{"formula": "Mg contact to GaAs (001)", "xc": "ML-r2SCAN meta-GGA", "interface energy [J/m²]": -0.2}
{"formula": "Fe3Si contact to AlGaN2 (0001)", "xc": "ML-r2SCAN meta-GGA", "interface energy [J/m²]": 2.4}
{"formula": "Rh3Se8 contact to AlN (10-10)", "xc": "ML-r2SCAN meta-GGA", "interface energy [J/m²]": 2.2}
{"formula": "FePt3 contact to CdTe (001)", "xc": "ML-r2SCAN meta-GGA", "interface energy [J/m²]": 1.0}
{"formula": "HfRh3 on c-BN(001)", "xc": "ML-r2SCAN meta-GGA", "interface energy [J/m²]": 3.8}
{"formula": "RhSn2 contact to CdSe (10-10)", "xc": "ML-r2SCAN meta-GGA", "interface energy [J/m²]": 0.7}
{"formula": "Ni2In contact to N-terminated diamond (110)", "xc": "ML-r2SCAN meta-GGA", "interface energy [J/m²]": 4.9}
{"formula": "Eu contact to AlN (000-1)", "xc": "ML-r2SCAN meta-GGA", "interface energy [J/m²]": 1.1}
{"formula": "Lu3Si5 contact to InGaP2 (001)", "xc": "ML-r2SCAN meta-GGA", "interface energy [J/m²]": -0.1}
{"formula": "ScGa contact to Si (001)", "xc": "ML-r2SCAN meta-GGA", "interface energy [J/m²]": 0.1}
{"formula": "LaZn5 contact to Ge (111)", "xc": "ML-r2SCAN meta-GGA", "interface energy [J/m²]": 0.3}
{"formula": "Tm on AlGaN2(0001)", "xc": "ML-r2SCAN meta-GGA", "interface energy [J/m²]": -2.5}
{"formula": "Ti3SiC2 on 4H-SiC(000-1)", "xc": "ML-r2SCAN meta-GGA", "interface energy [J/m²]": 0.3}
{"formula": "Ti3SiC2 contact to InAs (110)", "xc": "ML-r2SCAN meta-GGA", "interface energy [J/m²]": -0.7}
{"formula": "YAg contact to In2AsP (001)", "xc": "ML-r2SCAN meta-GGA", "interface energy [J/m²]": -1.6}
{"formula": "Cr3Ge contact to GaSb (001)", "xc": "ML-r2SCAN meta-GGA", "interface energy [J/m²]": 1.7}
{"formula": "TiNi on AlGaN2(000-1)", "xc": "ML-r2SCAN meta-GGA", "interface energy [J/m²]": -0.8}
{"formula": "V3Rh on AlGaSb2(001)", "xc": "ML-r2SCAN meta-GGA", "interface energy [J/m²]": 0.9}
{"formula": "PdTe on AlGaN2(0001)", "xc": "ML-r2SCAN meta-GGA", "interface energy [J/m²]": 1.4}
{"formula": "Ca5Au2 contact to H-terminated diamond (110)", "xc": "ML-r2SCAN meta-GGA", "interface energy [J/m²]": -0.3}
{"formula": "AuSn contact to ZnS (001)", "xc": "ML-r2SCAN meta-GGA", "interface energy [J/m²]": 0.7}
{"formula": "Cr3Ga on SiGe(110)", "xc": "ML-r2SCAN meta-GGA", "interface energy [J/m²]": 1.3}
{"formula": "ZrRu2 contact to SiGe (110)", "xc": "ML-r2SCAN meta-GGA", "interface energy [J/m²]": 0.0}
{"formula": "WGe2 on BAs(110)", "xc": "ML-r2SCAN meta-GGA", "interface energy [J/m²]": 1.6}